Machine-learning estimates, not calculations

1. VTc(111) deposited on Ag₂O₃(110): ML-predicted r2SCAN+rVV10 (remark: this method failed a lab check: work of separation) work of separation 7.67 J/m^2
2. TaTe₄(100) deposited on BaS₃(100): ML-predicted r2SCAN+rVV10 (remark: this method failed a lab check: work of separation) work of separation 0.33 J/m^2